{"formula": "interface between Zr3Co and GaP (001)", "xc": "ML-r²SCAN with HSE06 band edges", "remark": "this method failed a lab check", "barrier height Φ_Bn [eV]": 1.0}
{"formula": "Mo3Si on c-BN(001)", "xc": "ML-r²SCAN with HSE06 band edges", "remark": "this method failed a lab check", "barrier height Φ_Bn [eV]": 3.3}
{"formula": "interface between CoSn2 and BAs (001)", "xc": "ML-r²SCAN with HSE06 band edges", "remark": "this method failed a lab check", "barrier height Φ_Bn [eV]": 1.4}
{"formula": "HfGa3 on Si(001)", "xc": "ML-r²SCAN with HSE06 band edges", "remark": "this method failed a lab check", "barrier height Φ_Bn [eV]": 0.3}
{"formula": "W2B on N-terminated diamond(110)", "xc": "ML-r²SCAN with HSE06 band edges", "remark": "this method failed a lab check", "barrier height Φ_Bn [eV]": 2.5}
{"formula": "interface between Hf4CuSi4 and 6H-SiC (0001)", "xc": "ML-r²SCAN with HSE06 band edges", "remark": "this method failed a lab check", "barrier height Φ_Bn [eV]": 0.7}
{"formula": "interface between ScB12 and N-terminated diamond (001)", "xc": "ML-r²SCAN with HSE06 band edges", "remark": "this method failed a lab check", "barrier height Φ_Bn [eV]": 3.2}
{"formula": "interface between CaSi and AlN (000-1)", "xc": "ML-r²SCAN with HSE06 band edges", "remark": "this method failed a lab check", "barrier height Φ_Bn [eV]": 3.0}
{"formula": "interface between YAg and ZnO (0001)", "xc": "ML-r²SCAN with HSE06 band edges", "remark": "this method failed a lab check", "barrier height Φ_Bn [eV]": -0.3}
{"formula": "interface between HfGa3 and InGaAs2 (001)", "xc": "ML-r²SCAN with HSE06 band edges", "remark": "this method failed a lab check", "barrier height Φ_Bn [eV]": -0.1}
{"formula": "interface between LaZn and ZnSe (001)", "xc": "ML-r²SCAN with HSE06 band edges", "remark": "this method failed a lab check", "barrier height Φ_Bn [eV]": 0.3}
{"formula": "interface between CoSn2 and Si (111), with segregated Ge", "xc": "ML-r²SCAN with HSE06 band edges", "remark": "this method failed a lab check", "barrier height Φ_Bn [eV]": 0.6}